Neural-network predictions (not first-principles results)

When Y3TaGaPd2 (#139) is calculated with ML-DFT-r2SCAN, the resistivity at 300 K is 58 μΩ cm. When Ca2Sc2Zn5Cu15 (#6) is calculated with ML-r²SCAN, quasi-harmonic to first order, the mean linear thermal expansion at 300 K by r2SCAN is 16 10⁻⁶/K. We ran ML-DFT-r2SCAN on a-Si0.54Y0.37Ti0.09OxNy (N/(N+O) = 0.24) (remark: a learned potential made the glass) and found that its predicted gap with tail states is 2.6 eV. When an Al0.125Ga0.875N/Mg0.25Cd0.125Zn0.625O heterostructure on a (10−10) GaN substrate is calculated with ML-HSE06 + spin-orbit coupling (remark: this method failed a lab check), the hole barrier from the first layer into the second is 0.1 eV. We ran ML-r²SCAN+rVV10 on a-In0.49Zn0.43Sn0.08O1.325 (remark: a learned potential made the glass) and found that its formation energy is -1.7 eV/atom. When a-Zr0.39La0.37Hf0.24OxNy (N/(N+O) = 0.52) is calculated with ML-r²SCAN+rVV10 (remark: a learned potential made the glass), the formation energy is -2.6 eV/atom. When amorphous Si55Mg45 oxynitride with 58% N is calculated with ML-DFT-r2SCAN (remark: a learned potential made the glass), the static dielectric constant is 9. When Cd2Si2Sb3P (#5) is calculated with ML-r²SCAN+rVV10, the predicted band gap is 0.8 eV.